Approximate values: calculated results with some random noise added.

For Hf on Y's site next to Hf on Y's site in cubic Y2O3 (Ia-3), the approximate hybrid DFT (HSE06) (+2/+1) level relative to the valence band maximum is 5.47 eV.
The approximate r2SCAN (Ansatz, unrelaxed) functional places the segregation energy E<sub>seg</sub> from the bulk for Ga replacing Ge in layer 1 at an amorphous Ti<sub>0.33</sub>(Si,Ge)0.67 contact to Si<sub>0.5</sub>Ge<sub>0.5</sub> (sample 4, site 1, nearest neighbours: 1 Ti, 2 Ge, 2 Si) at about -0.80 eV.
Approximate r2SCAN (Ansatz, on a learned potential's structure, mesh ang: 12) mean segregation energy ΔE<sub>seg</sub> per point defect for a Σ27(552) tungsten grain boundary (second variant) with fluorine and hydrogen replacing the host atoms at the large-volume and small-volume sites respectively: -0.7 eV.
With approximate DFT (r2SCAN), the (−2/−3) level relative to the valence band maximum for V<sub>Si</sub> in zinc-blende SiGe (F-43m, an ordered alloy) is 0.66 eV.
Evaluating the segregation energy E<sub>seg</sub> from the bulk for the In-doped a-Ti<sub>0.50</sub>Si<sub>0.50</sub>/Si contact (wide-cell sample 7, dopant on Si site 1 in plane 1, with 4 Si neighbors) with approximate r2SCAN (VASP, unrelaxed, spin orbit: False) gives -0.93 eV.
Approximate r2SCAN with HSE06 band edges Schottky barrier to the conduction band for HfC on 6H-SiC(0001) (remark: this method failed its lab check): 1.15 eV.
If you need the (0/−1) level relative to the valence band maximum for the H<sub>i</sub>–N<sub>B</sub> complex in h-BN (remark: the host may rearrange around N_B–H_i(-1)), approximate hybrid DFT (HSE06) gives 3.89 eV.
Note on Ru<sub>i</sub> migration in zinc-blende InP (q=0, unpaired electrons: 2): 3D migration barrier with approximate DFT (r2SCAN) is 0.1 eV.
In the case of the Zr<sub>Hf</sub>–In<sub>Hf</sub> complex in monoclinic HfO<sub>2</sub>, the complex binding energy for neutral pair from neutral constituents (positive = bound) from approximate hybrid DFT (HSE06) is -0.25 eV.
For monolayer GaS stacked on monolayer InSe (remark: this method failed a lab check: barrier for holes), the VBO (bottom layer − the top layer) expected from approximate r2SCAN+rVV10 with HSE06 band edges is 1.01 eV.
With exchange and correlation described by approximate r2SCAN+rVV10 with HSE06 band edges, the CBO (top layer − the bottom layer) for monolayer LaOBr stacked on monolayer BiClTe is about 1.75 eV.
The approximate r2SCAN+rVV10 number for the W<sub>sep</sub> of the Cu(111)/polar orthorhombic hafnia-structured ZrO<sub>2</sub>(110) interface (remark: this method failed a lab check: a work of adhesion's change between two substrates) is about 1.66 J m⁻².
Estimated relative energy of the most stable configuration found at 4.77 Å separation (q = +1, closest pair set to zero) for In on Hf's site next to a vacancy of O in monoclinic HfO2 (P21/c) (approximate DFT (r2SCAN)): about 0.66 eV.
For the Mg<sub>Si</sub>–Mg<sub>Si</sub> complex in β-Si<sub>3</sub>N<sub>4</sub> (P6<sub>3</sub>/m) (remark: the host may rearrange around Mg_Si–Mg_Si(-1)), approximate hybrid DFT (HSE06) gives the (−1/−2) level relative to the valence band maximum as 1.38 eV.
